{"formula": "amorphous Si8Ge11Te81", "xc": "ML-r²SCAN+D3", "remark": "a learned potential made the glass", "ΔE_form [eV per atom]": 0.07}
{"formula": "amorphous Si64Al24Ti8Mg4 oxide", "xc": "ML-DFT (r2SCAN)", "remark": "a learned potential made the glass", "ΔE_form [eV per atom]": -2.97}
{"formula": "a-Ga–Ge–As–S (13 at.% Ga, 24 at.% Ge, 6 at.% As and 57 at.% S)", "xc": "ML-r²SCAN+D3", "remark": "a learned potential made the glass", "ΔE_form [eV per atom]": -0.35}
{"formula": "a-Ge–Si–Sb–Se–S (19 at.% Ge, 22 at.% Si, 10 at.% Sb, 29 at.% Se and 20 at.% S)", "xc": "ML-r²SCAN+D3", "remark": "a learned potential made the glass", "ΔE_form [eV per atom]": -0.23}
{"formula": "amorphous Al58Si23Ti19 oxide", "xc": "ML-DFT (r2SCAN)", "remark": "a learned potential made the glass", "ΔE_form [eV per atom]": -3.07}
{"formula": "a-Si-Al-O-N (cation ratio Si:Al = 54:46, N/(N+O) = 0.34)", "xc": "ML-DFT (r2SCAN)", "remark": "a learned potential made the glass", "ΔE_form [eV per atom]": -2.29}
{"formula": "a-Ga–Si–Se–S (13 at.% Ga, 26 at.% Si, 25 at.% Se and 36 at.% S)", "xc": "ML-r²SCAN+D3", "remark": "a learned potential made the glass", "ΔE_form [eV per atom]": -0.50}
{"formula": "a-LaSiYTaOx (La:Si:Y:Ta = 51:22:19:8)", "xc": "ML-DFT (r2SCAN)", "remark": "a learned potential made the glass", "ΔE_form [eV per atom]": -3.47}
{"formula": "a-SiTaScOx (Si:Ta:Sc = 43:31:26)", "xc": "ML-DFT (r2SCAN)", "remark": "a learned potential made the glass", "ΔE_form [eV per atom]": -3.10}
{"formula": "a-As–Te–S (36 at.% As, 34 at.% Te and 30 at.% S)", "xc": "ML-r²SCAN+D3", "remark": "a learned potential made the glass", "ΔE_form [eV per atom]": 0.03}
{"formula": "amorphous Si52La30Al10Ta8 oxide", "xc": "ML-DFT (r2SCAN)", "remark": "a learned potential made the glass", "ΔE_form [eV per atom]": -3.21}
{"formula": "amorphous As75Mg25 oxynitride with 34% N", "xc": "ML-DFT (r2SCAN)", "remark": "a learned potential made the glass", "ΔE_form [eV per atom]": -1.53}
{"formula": "a-As–Sb–Se–S (33 at.% As, 3 at.% Sb, 50 at.% Se and 14 at.% S)", "xc": "ML-r²SCAN+D3", "remark": "a learned potential made the glass", "ΔE_form [eV per atom]": -0.03}
{"formula": "a-Si-Ti-O-N (cation ratio Si:Ti = 75:25, N/(N+O) = 0.28)", "xc": "ML-DFT (r2SCAN)", "remark": "a learned potential made the glass", "ΔE_form [eV per atom]": -2.34}
{"formula": "a-As–Se–S (17 at.% As, 77 at.% Se and 6 at.% S)", "xc": "ML-r²SCAN+D3", "remark": "a learned potential made the glass", "ΔE_form [eV per atom]": 0.05}
{"formula": "amorphous Sb30Si17Te53", "xc": "ML-r²SCAN+D3", "remark": "a learned potential made the glass", "ΔE_form [eV per atom]": 0.04}
{"formula": "a-SiAlSrOx (Si:Al:Sr = 60:25:15)", "xc": "ML-DFT (r2SCAN)", "remark": "a learned potential made the glass", "ΔE_form [eV per atom]": -3.06}
{"formula": "a-Ge–Si–Se–S (4 at.% Ge, 19 at.% Si, 42 at.% Se and 35 at.% S)", "xc": "ML-r²SCAN+D3", "remark": "a learned potential made the glass", "ΔE_form [eV per atom]": -0.32}
{"formula": "a-Si–As–Te–Se (16 at.% Si, 22 at.% As, 50 at.% Te and 12 at.% Se)", "xc": "ML-r²SCAN+D3", "remark": "a learned potential made the glass", "ΔE_form [eV per atom]": 0.02}
{"formula": "amorphous Sb24Ge17S59", "xc": "ML-r²SCAN+D3", "remark": "a learned potential made the glass", "ΔE_form [eV per atom]": -0.22}
{"formula": "a-Ge–Sb–Se (18 at.% Ge, 10 at.% Sb and 72 at.% Se)", "xc": "ML-r²SCAN+D3", "remark": "a learned potential made the glass", "ΔE_form [eV per atom]": -0.13}
{"formula": "a-Ga–As–S (14 at.% Ga, 29 at.% As and 57 at.% S)", "xc": "ML-r²SCAN+D3", "remark": "a learned potential made the glass", "ΔE_form [eV per atom]": -0.25}
{"formula": "a-Si-Al-Sr-O-N (cation ratio Si:Al:Sr = 41:39:20, N/(N+O) = 0.13)", "xc": "ML-DFT (r2SCAN)", "remark": "a learned potential made the glass", "ΔE_form [eV per atom]": -2.84}
{"formula": "a-Si-Al-Ti-Y-O-N (cation ratio Si:Al:Ti:Y = 55:33:7:5, N/(N+O) = 0.28)", "xc": "ML-DFT (r2SCAN)", "remark": "a learned potential made the glass", "ΔE_form [eV per atom]": -2.45}
{"formula": "a-Sr-Si-Ta-O-N (cation ratio Sr:Si:Ta = 55:38:7, N/(N+O) = 0.34)", "xc": "ML-DFT (r2SCAN)", "remark": "a learned potential made the glass", "ΔE_form [eV per atom]": -2.47}
{"formula": "a-Si–Sb–Te–Se (3 at.% Si, 14 at.% Sb, 51 at.% Te and 32 at.% Se)", "xc": "ML-r²SCAN+D3", "remark": "a learned potential made the glass", "ΔE_form [eV per atom]": 0.00}
{"formula": "amorphous Ga56Sc32Al12 oxide", "xc": "ML-DFT (r2SCAN)", "remark": "a learned potential made the glass", "ΔE_form [eV per atom]": -2.77}
{"formula": "amorphous As13Si12Te75", "xc": "ML-r²SCAN+D3", "remark": "a learned potential made the glass", "ΔE_form [eV per atom]": 0.08}
{"formula": "a-Ge–Si–As–Te (16 at.% Ge, 21 at.% Si, 3 at.% As and 60 at.% Te)", "xc": "ML-r²SCAN+D3", "remark": "a learned potential made the glass", "ΔE_form [eV per atom]": 0.05}
{"formula": "a-Sn–As–Se–S (13 at.% Sn, 21 at.% As, 50 at.% Se and 16 at.% S)", "xc": "ML-r²SCAN+D3", "remark": "a learned potential made the glass", "ΔE_form [eV per atom]": -0.12}
{"formula": "amorphous Si83Ta17 oxide", "xc": "ML-DFT (r2SCAN)", "remark": "a learned potential made the glass", "ΔE_form [eV per atom]": -2.93}
{"formula": "a-As–Sb–Te–S (16 at.% As, 35 at.% Sb, 17 at.% Te and 32 at.% S)", "xc": "ML-r²SCAN+D3", "remark": "a learned potential made the glass", "ΔE_form [eV per atom]": -0.07}